amorphous W17.1Zn12.9Al2.3O67.7 by ML-r2SCAN+rVV10 (remark: a learned potential made the glass) -> density (d) 5.72 g/cm^3